Crystal  Space group  Functional  C33 [GPa]
LaTiNi  Pnma  ML-r2SCAN  103
TmGaSnPd8Ru2  I-4m2  ML-r2SCAN  229